Surrogate-model predictions

Calculations on Cmcm FeAl6(001) on I41md NbP(001) with surrogate r2SCAN+rVV10 yield an ideal work of separation of 3.8 J m-2.

With surrogate r2SCAN+rVV10, we obtain for Fm-3m LaMg3(100) on I41/amd Mo2N(001) an ideal work of separation of 2.5 J m-2.

Calculations on the rhombohedral HgIn(01$\bar{1}$2)/cubic TiN(100) interface with surrogate r2SCAN+rVV10 yield an ideal work of separation of 1.1 J m-2.

With surrogate r2SCAN+rVV10, we obtain for the trigonal Tm$_2$O$_2$S(0001)/tetragonal AgGaS$_2$(110) interface an ideal work of separation of 0.7 J m-2.

Calculations on the Ta-terminated aluminium diboride-structured TaB$_2$(0001)/Na(110) interface with surrogate r2SCAN+rVV10 (remark: this method has passed no lab check, and failed one on pairs that react) yield an ideal work of separation of 1.4 J m-2.

Calculations on the cubic ZnS(110)/columbite CaNb$_2$O$_6$(010) interface with surrogate r2SCAN+rVV10 yield an ideal work of separation of 0.7 J m-2.

Calculations on the B20 PdGa(111)/cubic RhSi(111) interface with surrogate r2SCAN+rVV10 yield an ideal work of separation of 3.9 J m-2.

Calculations on Pmn21 TaIrTe4(001) on Pm-3m RuAl(111) with surrogate r2SCAN+rVV10 yield an ideal work of separation of 1.9 J m-2.

Calculations on the tetragonal Sn(101)/orthorhombic RuP$_2$(010) interface with surrogate r2SCAN+rVV10 (remark: this method failed a lab check: work of separation) yield an ideal work of separation of 1.5 J m-2.

With surrogate r2SCAN+rVV10, we obtain for Pmmn Ag3Sn(001) on Pbam Ru5Si3(100) an ideal work of separation of 2.7 J m-2.

Calculations on the orthorhombic Nb$_3$B$_4$(001)/tetragonal AlInAs$_2$(112) [zincblende (110)] interface with surrogate r2SCAN+rVV10 (remark: this method failed a lab check: work of separation) yield an ideal work of separation of 2.6 J m-2.

Calculations on the hexagonal Sr(10$\bar{1}$1)/cementite-type Cr$_3$C(001) interface with surrogate r2SCAN+rVV10 yield an ideal work of separation of 2.4 J m-2.